Estimates for ideal, clean interfaces

According to estimated r2SCAN+rVV10, Pm-3m BaMoO3(100) on R-3m NaScO2(10-14) (remark: this method failed a lab check: work of separation) has a work of separation of 1.21 J/m².
According to estimated r2SCAN+rVV10, Ti₈C₅ (011̄2) (R3̄m)/FeAl₃Si₂ (100) (Pbcn) has a work of separation of 2.82 J/m².
At the estimated r2SCAN+rVV10 level, CaCd₂Sb₂ (011̄1) (P3̄m1)/CdZnTe₂ (001) (P4̄m2) [zincblende (100)] shows a work of separation of 0.28 J/m².
According to estimated r2SCAN+rVV10, VP (101̄0) (P6₃/mmc)/CaMg₂N₂ (101̄1) (P3̄m1) (remark: this method failed a lab check: work of separation) has a work of separation of 0.83 J/m².